Every entry in this file is a machine-learned estimate of what the listed functional would return, not a calculated or measured result. Some random noise has been added.

The short answer is that the surrogate r2SCAN segregation energy (negative when the best interface site is more stable than a site inside the semiconductor) for SrSi on Si(110) with an extra Mo atom between lattice sites at the interface (remark: an idealized interface) is -1.3 eV.
Next is a pair of adjacent defects in SiGe, ordered as zinc blende (the real alloy is random) comprising B on the Si sublattice and substitutional Fe on the Ge site (remark: all defects neutral), where surrogate HSE06 puts the binding energy at 0.6 eV.
Surrogate r2SCAN segregation energy (energy change on moving the dopant from inside the semiconductor to its most stable interface site) for an interstitial Zr atom at the junction of Nb3Ge and Ge(110) (remark: an idealized interface): -3.3 eV.
In the case of Nb3Au2 (relaxed from COD 1510447) on SiGe(110) with the Be-on-Si substitution at the interface (remark: an idealized interface), the segregation energy (negative when the best interface site is more stable than a site inside the semiconductor) from surrogate r2SCAN is -1.2 eV.
What does surrogate r2SCAN give for the segregation energy (dopant energy at the best interface site minus that inside the semiconductor) of an interstitial C atom at the boundary between Si(001) and a film of YSe (remark: an idealized interface)? -2.3 eV.
Property: defect binding energy (pair and separate parts all uncharged, positive means bound); system: a single Sr vacancy and P occupying one O site on neighbouring sites in SrTiO3 (I4/mcm); surrogate HSE06 value: 3.0 eV.
The value we adopt for the surrogate r2SCAN+rVV10 relaxed separation work of In(101)/VSi-ended V3Si(001) (A15 structure) with 3.7 atoms/nm² of C between film and substrate (remark: this method has passed no lab check, and failed one on pairs that react) is 2.0 J/m2.
If you need the work of separation (relaxed separated slabs minus the joined interface, per unit area, with the impurity on its preferred side) for W(110) on C-ended ζ-Fe2N-type W2C(110) with O at a dose of 6.3e14 cm^-2 trapped beneath the film (remark: not checked against measurements), surrogate r2SCAN gives 1.6 J/m2.
For the binding energy (drop in energy from two distant neutral defects to one neutral pair) of the first-neighbour pair formed by vanadium on the Ge sublattice and substitutional O on the Si site in SiGe, surrogate HSE06 yields 2.37 eV.
[surrogate r2SCAN] The interface segregation energy (referenced to the dopant inside the semiconductor, negative if the best interface site attracts it) for Sn on the Si sublattice placed at the ZrVSi-on-Si(110) interface (remark: an idealized interface) is about -0.32 eV.
The pair dissociation energy (energy needed to split the neutral pair into isolated neutral defects) obtained with surrogate HSE06 for a single Ta interstitial and an extra H atom between lattice sites side by side in SnO (P4/nmm) is 1.49 eV.
We consider one Sn atom in place of a host Si atom with Mn occupying one Si site as its nearest neighbour in Si (remark: all defects neutral), for which the surrogate HSE06 defect-defect binding energy is 0.29 eV.
The surrogate HSE06 prediction for the pair stabilization energy (energy saved by combining two neutral defects into a neutral complex) of a single Al interstitial paired with the Se_P substitutional defect at nearest-neighbour distance in zinc-blende GaP is 0.2 eV.
